ML-r2SCAN+rVV10 predicts that KLa7P12Te7 in Pm, #6 (300 K) has a median lifetime of the phonons responsible for heat conduction of 10.6 ps.
ML-HSE06 + SOC gives the Ga0.375In0.625Sb/Mg0.125Zn0.875Te interface, coherently strained to (001)-oriented InAs an estimated band gap Eg of Zn0.875Mg0.125Te of 2.02 eV.
ML-r2SCAN gives Ca3ScSi2 in Immm an interband contribution to ε2 at 0.75 eV of 7.2.
ML-r2SCAN+rVV10 predicts that a Pt3Sn(111)/ZrO2(111) (baddeleyite structure) stack (remark: this method failed a lab check) has a Young–Dupré contact angle of 117 deg.
ML-HSE06 gives As on O's site in KNd2NbO6 in C2/m (remark: further charges may be stable; 4f levels left out) an E_CBM - E(+/0) of 2.43 eV.
ML-r2SCAN+rVV10 and r2SCAN gives AgZn2InSe4 in P63mc a hole Fröhlich coupling constant of 0.80.
ML-r2SCAN shifted to the HSE06 gap predicts that LaTiN3 in P1 has an estimated E_onset − Eg of 0.326 eV.
ML-r2SCAN gives Ge2N3Sc3Zn in P-62m, #189 a speed of sound (longitudinal) of 6.84 km/s.
ML-r2SCAN predicts that FeMn20Ni3Pd18Pt6 in Immm, #71 has an average volume per atom of 14.5 Å^3/atom.
ML-r2SCAN gives Dy2Ir12As7 in Pm a max. plasma freq. of 2.61 eV.
ML-r2SCAN predicts that Sr3Y2Si5S6O10 in I-4 has an elastic modulus c66 of 33.5 GPa.
ML-r2SCAN+rVV10 shifted to the HSE06 gap gives I4Li2Sr in C2/m, #12 a threshold energy for direct absorption of 1 per micrometer of 5.16 eV.
ML-r2SCAN gives Ge2Lu2PtTa2 in I4/mmm, #139 a solar absorptance of an opaque sample of 47.6 %.
ML-r2SCAN predicts that CaSb2V2 in Pmm2, #25 has an abs(P(EF)) of 0.7 %.
ML-r2SCAN gives AgGaIr2 in P4/mmm, #123 an interband contribution to ε2 at 0.5 eV of 54.
ML-r2SCAN predicts that CTi in P63/mmc, #194 has an elastic modulus c12 of 153 GPa.